Estimates, from a fitted model

Table. ML-estimated bandgap [eV].
Rb2SnCl5.99Br0.01: 4.44
FeMn(IO3)4: 2.20
FeNO3: 2.40
HfO6Rb2Sc: 3.62
As4Ag15Se16Br3: 1.58
Cd3AgSbS5.4O0.6: 1.93
Eu2MnSi2S6O: 2.54
Co2HgGeSe2S2: 1.14